{"compound": "ordered FeCo₂Sn₀.₅Si₀.₅", "space_group": "R3̄m", "method": "ML-r2SCAN", "net magnetization [μB/atom]": 1.48}
{"compound": "Zr2GaSi", "space_group": "Amm2", "method": "ML-r2SCAN", "net magnetization [μB/atom]": 0.00}
{"compound": "GeTaVO₇", "space_group": "P2₁3", "method": "ML-r2SCAN", "net magnetization [μB/atom]": 0.00}
{"compound": "AsCrSe₃", "space_group": "P2₁/m", "method": "ML-r2SCAN+rVV10", "net magnetization [μB/atom]": 0.51}